# Approximate values from a learned model for possibly hypothetical materials (not first-principles results)

Task: estimate the ML-HSE06 result for a-Ge10Te87Se3 (at.%) (remark: a learned potential made the glass).
Answer: estimated energy gap excluding band tails 1.20 eV

Task: estimate the ML-r2SCAN+D3 result for a-Ge29As6Te40S25 (at.%) (remark: a learned potential made the glass).
Answer: estimated energy gap excluding band tails 1.19 eV

Q: What does ML-HSE06 give for a-Ga18Si8Sb40Se20S14 (at.%) (remark: a learned potential made the glass)?
A: The estimated energy gap excluding band tails is 1.61 eV.

Task: estimate the ML-r2SCAN result for a-Ga0.83Y0.17O1.31N0.13 (remark: a learned potential made the glass).
Answer: estimated band gap including tail states 2.99 eV

Task: estimate the ML-r2SCAN result for amorphous Si39Th36Al25 oxide (remark: a learned potential made the glass).
Answer: estimated band gap including tail states 4.42 eV

Task: estimate the ML-r2SCAN+D3 result for a-Ge15As24Te12Se49 (at.%) (remark: a learned potential made the glass).
Answer: estimated energy gap excluding band tails 1.54 eV

Q: What does ML-r2SCAN give for a-(TiO2)0.758(Sc2O3)0.143(Ta2O5)0.099 (remark: a learned potential made the glass)?
A: The estimated band gap including tail states is 3.00 eV.

Q: What does ML-r2SCAN+D3 give for a-Ge71Se29 (at.%) (remark: a learned potential made the glass)?
A: The estimated energy gap excluding band tails is 1.27 eV.